Machine-learning estimates, not calculations

NbTe₂(20-1) [C2/m]/WS₂(0001) [P6₃/mmc] by ML-estimated r2SCAN+rVV10 (remark: this method failed a lab check: work of separation) → work of interfacial separation 0.27 J m-2
Nb₅B₆(010) [Cmmm]/Gd₂Ti₂O₇(100) [Fd-3m] by ML-estimated r2SCAN+rVV10 (remark: this method failed a lab check: work of separation) → work of interfacial separation 1.94 J m-2
NaI(110) [Fm-3m]/CaZrO₃(100) [Pnma] by ML-estimated r2SCAN+rVV10 → work of interfacial separation 0.58 J m-2
I41/amd Sn(110) on Cmcm BaZnOS(110) by ML-estimated r2SCAN+rVV10 (remark: this method failed a lab check: work of separation) → work of interfacial separation 1.03 J m-2